barium zirconium oxide Ba4ZrO6 (R-3c); ML-r2SCAN; estimated E_g: 3.63 eV
As2Be (Cm); ML-r2SCAN+rVV10; estimated E_g: 0.51 eV
HgGa4As4Se (Cm); ML-TASK; estimated E_g: 1.13 eV
YTmSi2Ni3 (I4/mmm); ML-r2SCAN+rVV10 (remark: 4f levels left out); estimated E_g: 0.00 eV
Y4Hf2Fe3Re9Ir (Pm); ML-r2SCAN; estimated E_g: 0.00 eV
Ca-Ni-Cu compound Ca3NiCu3 (C2/m); ML-r2SCAN; estimated E_g: 0.00 eV
Au-Cu-Al compound Au2CuAl (P2_1/c); ML-r2SCAN; estimated E_g: 0.00 eV
herderite (CaBe(PO4)F); ML-r2SCAN; estimated E_g: 7.03 eV